Output of a DFT surrogate

ML-r²SCAN run on melt-quenched amorphous C17H40N29Si14 (2.007 g/cc) (remark: a learned potential made the glass) finished: static relative permittivity = 5.1
ML-r²SCAN+rVV10 with HSE06 band edges run on AuCl (space group I41/amd), O on the Cl site (remark: further charges may be stable) finished: acceptor ionization energy (0/-1) = 1.0 eV